Learned estimates of DFT results for known or invented materials

At the ML-r²SCAN level, tetragonal YRh4Cu2 (I4/mmm, tetragonal) shows a DOS(EF) (with SOC) of 0.87 per eV per atom. At the ML-r²SCAN level, orthorhombic Ca9Si3TeO15 (Pna21, orthorhombic) shows an electron effective mass along c of 0.84 m_0. According to ML-r²SCAN+rVV10, germanium-tellurium-selenium-sulfur glass (33 at.% Ge, 23 at.% Te, 24 at.% Se and 20 at.% S) (remark: a learned potential made the glass) has an average CN of 2.7. At the ML-r²SCAN+rVV10 level, P3121 Se(10-10) on I41/a BaWO4(101) shows a minimum interfacial distance of 2.90 angstrom.